Properties predicted by machine learning for real and hypothetical materials.

Calculations on rhombohedral thorium nitride bromide (space group R3, #146) (T/K = 300) with ML-r²SCAN yield a monoisotopic lattice thermal conductivity of 7 W m⁻¹ K⁻¹. With ML-HSE06 + SOC, we obtain for an InAs$_{0.1875}$P$_{0.8125}$/In$_{0.6875}$Al$_{0.3125}$P heterostructure, strained to InP (001) (remark: this method failed a lab check) a barrier height for holes going from InAs$_{0.1875}$P$_{0.8125}$ to In$_{0.6875}$Al$_{0.3125}$P of 0.2 eV. With ML-r2SCAN+U, we obtain for monoclinic Sr$_2$ScUO$_6$ (space group P2$_1$/c, #14) an electron effective mass of 2.2 m_e. Calculations on amorphous La77Ti23 oxide with ML-r2SCAN+rVV10 (remark: a learned potential made the glass) yield a Young's modulus (Y) of 85 GPa. With ML-HSE, we obtain for rhombohedral ordered Ga$_{0.5}$Al$_{0.5}$F$_3$ (space group R-3, #148) an ε$_{inf}$ of 2.0. Calculations on amorphous Al$_{0.81}$Y$_{0.19}$O$_x$ with ML-r2SCAN with HSE06's shift (remark: a learned potential made the glass; this method failed a lab check) yield an estimated Tauc optical gap of 5.8 eV. With ML-r²SCAN, we obtain for the monoclinic Zr$_{33}$Al$_8$In$_4$(012) surface (space group Pm, #6) a surface energy per unit area of 1.8 J/m2. With ML-r²SCAN, we obtain for monoclinic Ca$_6$In$_5$Co$_3$Ni$_{21}$Ag (space group P2/m, #10) a G of 52 GPa. With ML-HSE, we obtain for orthorhombic cesium permanganate (space group Pnma, #62) an ε$_{inf}$ of 2.7. With ML-r²SCAN, we obtain for a single aluminum impurity atom in cubic hafnium (space group Im-3m, #229) a solution energy E$_{sol}$ (elemental solute reference) of -0.6 eV. With ML-r²SCAN, we obtain for the (001) surface of NaMoO2(AsO4) (space group Pnma) an ionization potential (IP) of 7.8 eV. Calculations on Fe$_{0.68}$Sc$_{0.19}$B$_{0.13}$ glass with ML-r²SCAN (remark: a learned potential made the glass) yield a mass density ρ$_m$ of 6.1 g/cm3. With ML-r2SCAN and r2SCAN+rVV10, we obtain for Li3NbS4 (space group I41/amd) a static dielectric constant ε$_0$ of 15. With ML-r2SCAN+rVV10, we obtain for Rh (001) in contact with TaSi$_2$ (11−21) (C40 structure) (remark: this method failed a lab check) an interface separation energy of 5.3 J/m2. Calculations on the rhombohedral copper phosphate(10-14) surface (space group R3, #146) with ML-r2SCAN+U+rVV10 yield an ionization potential (IP) of 7.3 eV. Calculations on Al/O-terminated diamond (001) with ML-r2SCAN with HSE06 band edges (remark: this method failed a lab check) yield an n-type Schottky barrier height of 3.0 eV. Calculations on the tetragonal AlZrTaO$_6$(110) surface (space group P4$_2$nm, #102) with ML-r²SCAN yield an ionization potential (IP) of 7.7 eV. Calculations on antimony-site gallium (Ga$_\text{Sb}$) in tetragonal Ni$_2$GeSb$_4$S$_{10}$ (space group P4$_2$/mbc, #135) with ML-r2SCAN+rVV10 with HSE06 band edges (remark: further charges may be stable) yield a (0/−1) charge transition level above the VBM of 1.1 eV. With ML-r2SCAN+rVV10, we obtain for Al2Ge5O13 (space group P-1) a G of 144 GPa. Calculations on SrLaAgTe2Se (space group Cmcm) with ML-r2SCAN+rVV10 yield a m$_h$ of 0.8 m_e. With ML-HSE06 + SOC, we obtain for In0.25Ga0.75As/GaAs0.8125Sb0.1875 on GaAs(001) (remark: this method failed a lab check) a barrier height for electrons going from In$_{0.25}$Ga$_{0.75}$As to GaAs$_{0.8125}$Sb$_{0.1875}$ of 0.2 eV. With ML-r2SCAN with HSE06's shift, we obtain for amorphous P95Si5 oxynitride with 72% N (remark: a learned potential made the glass; this method failed a lab check) an estimated Tauc optical gap of 5.1 eV. With ML-r²SCAN, we obtain for P solute in Pd at 550 K a GB segregation free energy of -1.3 eV. Calculations on the rhombohedral CuIrO$_2$(01-12) surface (space group R-3m, #166) (from the bulk band edges) with ML-r²SCAN yield an ionization potential (IP) of 5.0 eV. With ML-r2SCAN+rVV10 with HSE06 band edges, we obtain for trigonal SnS$_2$ (0001) contacted by hexagonal Ti (0001) (remark: this method failed a lab check) an n-type Schottky barrier height of 0.8 eV. Calculations on triclinic BaCuP$_2$O$_7$ (space group P-1, #2) with ML-r2SCAN+U+rVV10 yield an estimated band gap E$_g$ of 2.6 eV. With ML-GGA-PBEsol, we obtain for hexagonal V$_2$Mn$_3$Si (space group P6$_3$/mmc, #194) an estimated band gap E$_g$ of 0.0 eV. With ML-r²SCAN, we obtain for amorphous Y$_{0.46}$Si$_{0.27}$Ta$_{0.27}$O$_{1.91}$ (remark: a learned potential made the glass) a per-atom formation energy of -3.3 eV per atom. Calculations on cubic Dy$_2$O$_3$ (110) contacted by tetragonal TaP (101) with ML-r2SCAN+rVV10 with HSE06 band edges (remark: this method failed a lab check; 4f levels left out) yield an n-type Schottky barrier height of 1.8 eV. Calculations on paired Mg-on-Fe and Fe-on-Mg antisites in orthorhombic FeMg (space group Cmcm, #63) (charge: 0) with ML-r²SCAN yield a formation energy of a close antisite pair of 0.9 eV. With ML-r²SCAN, we obtain for the trigonal bismuth oxysulfide(10-12) surface (space group P-3m1, #164) (from the bulk band edges) an ionization potential (IP) of 5.1 eV. Calculations on the monoclinic La$_6$P$_2$NS$_3$(010) surface (space group C2/m, #12) with ML-BEEF-vdW, on RPBE's structures yield a BEEF-vdW chlorine adsorption energy E$_{ads}$ of -2.6 eV.